Estimates for ideal, clean interfaces

RbN3(112) [I4/mcm] covered by CuAlTe2(110) [I-42d] by ML-estimated r2SCAN+rVV10 -> work of separation 0.3 J/m²
Tc(10-11) [P63/mmc] covered by Al(110) [Fm-3m] by ML-estimated r2SCAN+rVV10 -> work of separation 4.3 J/m²
W5Si3(100) [I4/mcm] covered by MgAu(110) [Pm-3m] by ML-estimated r2SCAN+rVV10 -> work of separation 2 J/m²
C(111) [Fd-3m] covered by ZnSiO3(100) [C2/c] by ML-estimated r2SCAN+rVV10 -> work of separation 1.5 J/m²
Pm-3m LaPb3(111) on P-421c Pd4S(001) by ML-estimated r2SCAN+rVV10 -> work of separation 2.8 J/m²
P63/mmc Tc(0001) on P-31c Ti3O(0001) by ML-estimated r2SCAN+rVV10 -> work of separation 5.3 J/m²
Sr4As2O(001) [I4/mmm] covered by V3Si(100) [Pm-3n] by ML-estimated r2SCAN+rVV10 (remark: this method failed a lab check: work of separation) -> work of separation 2 J/m²
rhombohedral trifluoride-type AlF3(10−10)/CuAu(101) interface by ML-estimated r2SCAN+rVV10 (remark: this method failed a lab check: a work of adhesion's change between two substrates) -> work of separation 0.3 J/m²